| Compound | Space group | Functional | Mean atomic volume [A^3/atom] |
|---|---|---|---|
| Na$_3$Cu$_2$SbO$_6$ | C2/m | ML-DFT-r2SCAN | 11.3 |
| Al$_7$CuSn$_3$HO$_{16}$ | P2/m | ML-r2SCAN+rVV10 | 10.9 |
| Ac$_2$Ce$_2$O$_7$ | Fd$\bar{3}$m | ML-r2SCAN+rVV10 | 16.8 |
| ZrUTeO8 | P2 | ML-DFT-r2SCAN | 13.6 |